Machine-learning estimates, not calculations

[ML-estimated HSE06] β-Ga2O3, complex of Mn at a site normally held by Ga and a single Mn atom replacing Ga at nearest-neighbour separation (remark: shallow levels aren't counted): position of the -1/-2 level above the VBM = 3.29 eV
[ML-hybrid DFT (HSE06)] ceria (cerium(IV) oxide), complex formed by the copper interstitial and the vanadium interstitial (remark: shallow levels aren't counted): (2+/+) level relative to the valence band maximum = 2.86 eV
[estimated HSE06] wurtzite GaN, nearest-neighbour pair of substitutional Y on the Ga site and a single Fe atom replacing Ga (remark: shallow levels aren't counted): thermodynamic +1/0 level above the valence band = 0.06 eV
[ML-predicted HSE06] bulk hexagonal BN, complex of substitutional iodine on the nitrogen sublattice and strontium in place of one boron atom (remark: shallow levels aren't counted): energy of the +3/+2 transition above the valence band top = 0.38 eV
[ML-estimated HSE06] sphalerite-type CdTe, substitutional boron on the cadmium sublattice next to phosphorus at a cadmium site (remark: shallow levels aren't counted): thermodynamic +2/0 level above the valence band = 1.04 eV
[ML-estimated HSE06] bixbyite In2O3, complex of substitutional Te on the O site and one O atom in an interstitial position at nearest-neighbour separation (remark: shallow levels aren't counted): thermodynamic charge transition level (0/-2) from the valence band = 2.51 eV
[ML-predicted HSE06] Hf0.5Zr0.5O2 in hafnia's polar orthorhombic form, with Hf and Zr in alternate (001) planes, first-neighbour pair formed by the N interstitial and substitutional La on the Hf site (remark: shallow levels aren't counted): +1/0 thermodynamic level (from VBM) = 2.03 eV
[ML-predicted HSE06] 4H-SiC in P63mc, single Mn atom replacing Si next to Zn on the C sublattice (remark: shallow levels aren't counted): transition level above valence band (-1/-2) = 2.43 eV
[ML-estimated HSE06] wurtzite ZnO in P63mc, 1NN complex of a vacancy left by a missing O atom with a single Ta atom replacing Zn (remark: shallow levels aren't counted): transition level above valence band (+3/+2) = 1.66 eV
[ML-predicted HSE06] diamond cubic Si, single Si vacancy adjacent to a single N interstitial (remark: shallow levels aren't counted): E(+1/0) − E_VBM = 0.29 eV
[ML-predicted HSE06] rhombohedral perovskite LaAlO3, nearest-neighbor pair of Y in place of one Al atom and Mg in place of one Al atom (remark: shallow levels aren't counted): +2/+1 level relative to the VBM = 0.1 eV
[estimated HSE06] rutile GeO2 in P42/mnm, Sr_Ge-Cr_i pair (remark: shallow levels aren't counted): E(0/-1) − E_VBM = 3.5 eV
[ML-HSE06] alpha-quartz SiO2 in P3221, nearest-neighbor pair of a Zr_Si substitution and K substituting for Si (remark: shallow levels aren't counted): thermodynamic -2/-3 level above the valence band = 4.09 eV
[surrogate HSE06] cubic Sc2O3, S on the O sublattice in the first coordination shell of one Lu atom in place of a host Sc atom (remark: shallow levels aren't counted): +4/+2 level relative to the VBM = 1.33 eV
[ML-HSE06] beta-Si3N4 in P63/m, Lu at a site normally held by Si and substitutional S on the N site on neighbouring sites (remark: shallow levels aren't counted): thermodynamic charge transition level (0/-2) from the valence band = 5.02 eV
[ML-predicted HSE06] zinc-blende GaAs, F_As-Mn_i pair (remark: shallow levels aren't counted): ε(+3/+2) − E_V = 0.07 eV
[estimated HSE06] crystalline InGaZnO4, with Ga and Zn ordered in rows, Li occupying one Zn site paired with Cd on the In sublattice at nearest-neighbour distance (remark: shallow levels aren't counted): transition level for +1/0 relative to the VBM = 0.29 eV
[surrogate HSE06] monoclinic HfO2, Al_Hf-N_i pair (remark: shallow levels aren't counted): transition level above valence band (+2/+1) = 1.72 eV
[ML-predicted HSE06] α-Al2O3, gallium substituting for aluminum next to lithium in place of one aluminum atom (remark: shallow levels aren't counted): thermodynamic charge transition level (0/-1) from the valence band = 1.19 eV
[ML-estimated HSE06] CaF2 in Fm-3m, F_i-K_i complex (remark: shallow levels aren't counted): transition level above valence band (+1/0) = 1.41 eV
[ML-predicted HSE06] 2H-WSe2 in P63/mmc, complex of iodine replacing a selenium atom and a chlorine interstitial (remark: shallow levels aren't counted): transition level above valence band (+1/0) = 0.87 eV
[estimated HSE06] Ge-I, interstitial F beside N at a Ge site (remark: shallow levels aren't counted): transition level above valence band (0/-2) = 0.75 eV
[ML-estimated HSE06] rutile TiO2 in P42/mnm, one Sc atom in place of a host Ti atom in the first coordination shell of substitutional Cl on the O site (remark: shallow levels aren't counted): +4/+2 level, VBM-referenced = 0.4 eV
[ML-estimated HSE06] rutile SnO2, one Cl atom in place of a host O atom with Mg occupying one Sn site as its nearest neighbour (remark: shallow levels aren't counted): +3/+1 thermodynamic level (from VBM) = 0.51 eV